Tl₂SnCl₆ (thallium hexachlorostannate) (Fm3̄m); ML-DFT-HSE06; estimated E_g^SOC 3.53 eV
Na20Y2Np15Sc3C40 (C2/m); ML-DFT-r2SCAN; estimated E_g^SOC 0.00 eV
SrIrSi₂ (R3); ML-DFT-r2SCAN; estimated E_g^SOC 0.00 eV
La₃TiAlZnSe₉ (C2); ML-r²SCAN+rVV10; estimated E_g^SOC 0.97 eV
BaMg₂Sn (P4/nmm); ML-DFT-r2SCAN; estimated E_g^SOC 0.00 eV
Re₂O₇ (rhenium(VII) oxide) (P2₁2₁2₁); ML-DFT-HSE06; estimated E_g^SOC 4.12 eV
Y₅Co₂Cu (I4/mcm); ML-DFT-r2SCAN; estimated E_g^SOC 0.00 eV
Ca₂LaYSb₄Au₄ (P1̄); ML-r²SCAN+rVV10; estimated E_g^SOC 0.09 eV
CrGa₉Sn₂ (P4/mmm); ML-DFT-r2SCAN; estimated E_g^SOC 0.00 eV
Sr₂Al₄Sn₃Sb (P4̄m2); ML-DFT-r2SCAN; estimated E_g^SOC 0.00 eV
Tl6Cd21Te30Se (P3); ML-r²SCAN+rVV10; estimated E_g^SOC 0.53 eV
Zr₂NbN₃O₂F₈ (P1); ML-DFT-HSE06; estimated E_g^SOC 4.32 eV